1. amorphous Ho0.6Er0.4O0.91N0.39 on monolayer MoS2: ML-r2SCAN with hybrid band edges (remark: a learned potential made the glass; this method failed a lab check; 4f levels left out) CBO (barrier for electrons) 2.56 eV
2. amorphous Ga0.6Be0.4O0.79N0.34 on 3C-SiC: ML-r2SCAN with hybrid band edges (remark: a learned potential made the glass; this method failed a lab check) CBO (barrier for electrons) 0.95 eV
3. a-Lu2C3/Ge stack: ML-r2SCAN with hybrid band edges (remark: a learned potential made the glass; this method failed a lab check) CBO (barrier for electrons) 1.43 eV
4. amorphous Ge0.9Tb0.1O1.42N0.35 on GaN: ML-r2SCAN with hybrid band edges (remark: a learned potential made the glass; this method failed a lab check; 4f levels left out) CBO (barrier for electrons) 0.81 eV
5. a-Nd0.5Ho0.5O0.91N0.39/GaN stack: ML-r2SCAN with hybrid band edges (remark: a learned potential made the glass; this method failed a lab check; 4f levels left out) CBO (barrier for electrons) 0.74 eV
6. a-ErNbO4/4H-SiC stack: ML-r2SCAN with hybrid band edges (remark: a learned potential made the glass; this method failed a lab check; 4f levels left out) CBO (barrier for electrons) -0.24 eV
7. amorphous Si0.6In0.4O1.8 on monolayer MoTe2: ML-r2SCAN with hybrid band edges (remark: a learned potential made the glass; this method failed a lab check) CBO (barrier for electrons) 0.13 eV
8. a-Al0.7La0.3O1.5/InGaAs2 stack: ML-r2SCAN with hybrid band edges (remark: a learned potential made the glass; this method failed a lab check) CBO (barrier for electrons) 3.09 eV
9. a-Mg0.8Ga0.2O1.1/Si stack: ML-r2SCAN with hybrid band edges (remark: a learned potential made the glass; this method failed a lab check) CBO (barrier for electrons) 0.86 eV
10. a-LaO1.29N0.14/1L MoTe2 stack: ML-r2SCAN with hybrid band edges (remark: a learned potential made the glass; this method failed a lab check) CBO (barrier for electrons) 2.65 eV
11. amorphous Hf0.7Sr0.3O1.7 on InP: ML-r2SCAN with hybrid band edges (remark: a learned potential made the glass; this method failed a lab check) CBO (barrier for electrons) 2.68 eV
12. a-Y0.8Sc0.2O1.5/GaN stack: ML-r2SCAN with hybrid band edges (remark: a learned potential made the glass; this method failed a lab check) CBO (barrier for electrons) 1.43 eV
13. a-Ti0.8Hf0.2O1.45N0.36/Si stack: ML-r2SCAN with hybrid band edges (remark: a learned potential made the glass; this method failed a lab check) CBO (barrier for electrons) -0.05 eV
14. a-Lu0.6La0.4O1.5/GaN stack: ML-r2SCAN with hybrid band edges (remark: a learned potential made the glass; this method failed a lab check) CBO (barrier for electrons) 1.56 eV
15. a-Ga0.7Ti0.3O1.65/1L MoTe2 stack: ML-r2SCAN with hybrid band edges (remark: a learned potential made the glass; this method failed a lab check) CBO (barrier for electrons) 0.44 eV
16. a-Nd2O3/4H-SiC stack: ML-r2SCAN with hybrid band edges (remark: a learned potential made the glass; this method failed a lab check; 4f levels left out) CBO (barrier for electrons) -0.34 eV